Within ML-r²SCAN+rVV10, a film of magnesium chloride (0001) [P-3m1] on HZO (001) [P-1] [baddeleyite (001)] (remark: this method failed a lab check) is found to have a work of separation per unit area of 0.3 J/m2. Within ML-r²SCAN+rVV10, a film of Bi4Se3 (0001) [R-3m] on hafnium oxide (010) [Pbca] (remark: this method failed a lab check) is found to have a work of separation per unit area of 0.4 J/m2. Within ML-r²SCAN+rVV10, a film of diplatinum silicide (101) [I4/mmm] on bismuth telluride (0001) [R-3m] (remark: this method failed a lab check) is found to have a work of separation per unit area of 0.9 J/m2. a film of magnesium oxide (100) [Fm-3m] on scandium monoselenide (100) [Fm-3m] was studied in ML-r²SCAN+rVV10 (remark: this method failed a lab check), where its work of separation per unit area equals 0.5 J/m2. a film of gold (100) [Fm-3m] on aluminum diboride (10-11) [P6/mmm] was studied in ML-r²SCAN+rVV10 (remark: this method failed a lab check), where its work of separation per unit area equals 2.5 J/m2. Within ML-r²SCAN+rVV10, a film of titanium (0001) [P63/mmc] on germanium telluride (100) [Fm-3m] (remark: this method failed a lab check) is found to have a work of separation per unit area of 2.9 J/m2. Within ML-r²SCAN+rVV10, a film of Sr3GaN3 (0001) [P63/m] on titanium disilicide (111) [Fddd] (remark: this method failed a lab check) is found to have a work of separation per unit area of 1.7 J/m2. Within ML-r²SCAN+rVV10, a film of rubidium bromide (100) [Fm-3m] on KYS2 (10-14) [R-3m] (remark: this method failed a lab check) is found to have a work of separation per unit area of 0.4 J/m2.